# Learned estimates of DFT results for real and hypothetical materials

Crystal, Space group, Case, Method, γ_surf [J m⁻²]
MgSnBi2, I-42d, (110) surface, ML-r²SCAN+rVV10, 0.47
Ba3GeSe5 (101) surface, "I4/mcm, tetragonal", -, ML-r2SCAN meta-GGA, 0.44
MnN2H6I2 (20-1) surface, "C2/m, monoclinic", -, ML-r²SCAN+U, 0.12
Pd4Cu3Ga2, P-3m1, (01-11) surface, ML-r2SCAN meta-GGA, 1.55